Machine-learning estimates, not calculations

crystal; functional; remark; work of interfacial separation per unit area [J/m²]
film of Ni(001) on Na2O(111); ML-estimated r2SCAN+rVV10; this method failed a lab check: a work of adhesion's change between two substrates; 0.68
Ti(0001) on HfSi(111) (FeB structure); ML-estimated r2SCAN+rVV10; this method has passed no lab check, and failed one on pairs that react; 4.13